{"compound": "Mo(110)/B-terminated W₂B(001)", "method": "ML-r2SCAN+rVV10", "remark": "this method failed a lab check", "separation work [J m-2]": 5.43}
{"compound": "Y₂UO₆", "space_group": "Immm, no. 71", "system": "(114) surface plane, from the bulk band edges", "method": "ML-HSE06", "E_vac − E_VBM [eV]": 7.37}
{"compound": "CuTa₂Se₄", "space_group": "P4/mbm, no. 127", "method": "ML-r2SCAN+rVV10", "shear elastic modulus [GPa]": 43.1}
{"compound": "Ag(111)/NaTaO₃(120)", "method": "ML-r2SCAN+rVV10 with HSE06 band edges", "electron injection barrier [eV]": 0.12}
{"compound": "amorphous In49Al21Sn17Zn13 oxide", "method": "ML-r2SCAN+rVV10", "remark": "a learned potential made the glass", "energy of formation ΔEf [eV/atom]": -2.04}
{"compound": "PoO(SeO₃)", "space_group": "Pmc2₁, no. 26", "method": "ML-PBE0", "low-frequency dielectric constant": 24.2}
{"compound": "Ca₂HfO₄", "space_group": "Pbam, no. 55", "system": "substitutional magnesium impurity at the hafnium site", "method": "an ML model of the study of a defect (r2SCAN, against HSE06's band edges)", "remark": "further charges may be stable", "ΔHf of the defect at EF = E_VBM + Eg/2 in its most favorable growth limit [eV]": 0.26}
{"compound": "CoPtGa2O6", "space_group": "P-1", "method": "ML-HSE06", "estimated band gap Eg [eV]": 2.76}
{"compound": "CsCoC₄O₄", "space_group": "I-4, no. 82", "system": "(100) surface plane", "method": "ML-PBEsol", "specific surface energy [J m-2]": 0.07}
{"compound": "Th₂N₂Cu", "space_group": "C2/c, no. 15", "method": "ML-r2SCAN, quasi-harmonic to first order", "αV/3 at 300 K (r2SCAN) [10⁻⁶/K]": 7.3}
{"compound": "ScFe₂Pt₉", "space_group": "P4/mmm, no. 123", "method": "ML-r2SCAN, quasi-harmonic to first order", "αV/3 at 300 K (r2SCAN) [10⁻⁶/K]": 9.3}
{"compound": "CdS/ZnSe0.375Te0.625 on InP(110)", "method": "ML-HSE06 + SOC", "remark": "this method failed a lab check", "VBO (CdS − ZnSe₀.₃₇₅Te₀.₆₂₅) [eV]": -1.20}
{"compound": "Ba2Pd5Ir5", "space_group": "Pmmm", "method": "ML-r2SCAN", "plasma energy [eV]": 3.94}
{"compound": "melt-quenched amorphous Ti–Si–Ta–O (24.2 at.% Ti, 7.6 at.% Si, 1.3 at.% Ta and 66.9 at.% O)", "method": "ML-r2SCAN+rVV10", "remark": "a learned potential made the glass", "energy of formation ΔEf [eV/atom]": -3.19}
{"compound": "1L GeSe/Ta₂Se", "method": "ML-r2SCAN+rVV10", "Wad (unrelaxed) [J m-2]": 0.36}
{"compound": "Na₉Li₂Cd₃Sb₃O₁₇", "space_group": "P-1, no. 2", "method": "ML-r2SCAN", "r2SCAN-calculated ε_inf": 3.50}